Properties predicted by machine learning for real and hypothetical materials (not calculations)

| compound | space group | case | theory | remark | result |
|---|---|---|---|---|---|
| KO4H4F | Pbca | - | ML-DFT-r2SCAN | - | formation energy from the elements -1.20 eV atom⁻¹ |
| Sr2CuO2I2 | P4/mnc | - | ML-r²SCAN+U | - | shear elastic modulus 20.7 GPa |
| crystalline HfTaC2 in contact with a-ZrO2 | - | - | ML-DFT-r2SCAN | a learned potential made the glass; this method failed a lab check | effective work function (EWF) 3.83 eV |
| In0.5625Al0.4375As0.4375P0.5625/Zn0.0625Mg0.9375S0.5Se0.5 heterojunction grown on AlAs0.75P0.25(001) | - | - | ML-HSE06 + SOC | this method failed a lab check | conduction band discontinuity ΔEc (positive if higher in the second layer) 0.12 eV |
| amorphous Ge37As7Se56 | - | - | an ML model of a learned potential | - | volumetric mass density 4.40 g/cm^3 |
| LaScO3(100) covered by Be(0001) | - | - | ML-r²SCAN+rVV10 with HSE06 band edges | - | Ec − EF at the interface 2.04 eV |
| AuIn4Pt | P2/m | - | ML-DFT-r2SCAN | - | plasma frequency 6.69 eV |
| SrZn2(AsO4)2 | P21/c | fluorine substituting for oxygen | ML-r²SCAN with HSE06 band edges | further charges may be stable | trap level Et − Ev (1+/0) 3.20 eV |